Estimates for ideal, clean interfaces

Task: estimate the ML-estimated r2SCAN+rVV10 result for Tm(0001) [P6₃/mmc]/Pd₄S(001) [P-42₁c].
Answer: separation work 4.59 J/m2